Estimated by a model fitted to DFT

Within ML-r2SCAN+rVV10, β-W(100) on a cubic CaS(100) substrate (remark: this method failed a lab check: work of separation) is found to have a work of separation of 1.36 J/m².
cubic LaB<sub>6</sub>(111) on a cubic PrB<sub>6</sub>(111) substrate was studied in ML-r2SCAN+rVV10, where its work of separation equals 2.91 J/m².